1. BaIn<sub>2</sub>O<sub>4</sub> (space group Pnma, orthorhombic): ML-r2SCAN meta-GGA minimum lattice thermal conductivity κ<sub>min</sub> 1.09 W/(m·K)